Please note that all values here are machine-learned estimates of the indicated method's results, not actual calculations or measurements. Some random noise has been added.

For a system consisting of Sb on Si's site next to interstitial Pd in 3C-SiC (F-43m), the ML-HSE06 binding energy of the complex (isolated defects minus complex) for neutral pair from neutral constituents is 1.0 eV.
The ML-HSE06 value of the complex binding energy (neutral defects, positive = bound) for the Au_La-Ni_La associate in hexagonal La₂O₃ (P3̄m1) is about -0.1 eV.
According to ML-HSE06, the binding energy (positive if they attract) (between neutral defects) for a defect pair of interstitial chromium and interstitial lithium in zircon-type ZrSiO4 equals 0.45 eV.
For reference, the ML-HSE06 binding energy (positive if they attract) (between neutral defects) for Mo on Ga's site next to interstitial Ag in wurtzite GaN (P63mc) is 1.04 eV.
[ML-HSE06] The E<sub>b</sub> for neutral pair from neutral constituents (energy cost of separating the pair) for the Br–N complex (BrP–NP) in zinc blende GaP (F-43m) is 1.2 eV.
Within ML-HSE06, the binding energy Eb (energy released on pairing) for neutral defects for barium incorporated on the beryllium sublattice adjacent to the scandium interstitial in bromellite (beryllia) comes to 0.5 eV.
ML-HSE06 | the boron–vacancy complex (B_i–V_Zn) in ZnGaInO4 (P2/m, No. 10, ordered alloy structure) | binding energy (neutral defects, energy cost of separating the pair) | 6.3 eV
In this work, the binding energy for neutral defects (positive if bound) for zinc incorporated on the tin sublattice paired with a vanadium interstitial defect in α-tin monoxide at the ML-HSE06 level is 1.1 eV.
With the ML-HSE06 functional, the complex binding energy (positive = bound) for neutral defects for interstitial Cr next to interstitial Cr in HfO2 (Pca21) works out to about 1.2 eV.
